Learned estimates of DFT results for known or invented materials:

| compound | symmetry | theory | imaginary part of the interband dielectric function at 1.25 eV |
|---|---|---|---|
| Au2Pd2Zr | No. 12 | ML-r²SCAN | 21 |